Neural-network predictions for real and hypothetical materials (not first-principles results).

When AlGaNi3Zn3 in P4/mmm is calculated with ML-r²SCAN, the direction-averaged coefficient of linear thermal expansion (CLTE) at 300 K is 16.0 ppm/K.
We ran ML-r2SCAN, quasi-harmonic to first order on HfN4Zr2 in Fd-3m and found that its mean linear thermal expansion coefficient at 300 K from r2SCAN is 5.6 ppm/K.
When GeSe2Sn in Pmc21 is calculated with ML-r²SCAN, the direction-averaged coefficient of linear thermal expansion (CLTE) at 300 K is 13.5 ppm/K.
We ran ML-r²SCAN on V4InGaC2 in P-6m2 and found that its direction-averaged coefficient of linear thermal expansion (CLTE) at 300 K is 8.1 ppm/K.